Estimated by a model fitted to DFT

[estimated HSE06] HfO2 [Pca21], Sr on Hf's site next to W on Hf's site: binding energy (positive if they attract) (Sr_Hf(-2) + W_Hf(-6) → Sr_Hf–W_Hf(-8)) = -1.16 eV